Machine-learning estimates, not calculations

According to surrogate DFT-HSE06, Fe on Hf's site next to a vacancy of O in monoclinic HfO2 in P21/c has an association energy (neutral defects, > 0 is attractive) of 5.05 eV. At the ML-DFT-HSE06 level, a complex of a substitutional Ga impurity at the Al site and a substitutional Re impurity at the Al site (Ga_Al–Re_Al) in theta-aluminum oxide in C2/m shows an association energy (Ga_Al^0 + Re_Al^2+ → (Ga_Al-Re_Al)^2+, > 0 is attractive) of -0.05 eV. According to surrogate DFT-HSE06, migration of the Cd interstitial in 4H-silicon carbide (neutral) has a migration barrier of 1.75 eV. At the ML-DFT-HSE06 level, In on Al's site next to Mg on Al's site in wurtzite AlN in P63mc shows an association energy (In_Al^0 + Mg_Al^1- → (In_Al-Mg_Al)^1-, > 0 is attractive) of -0.05 eV.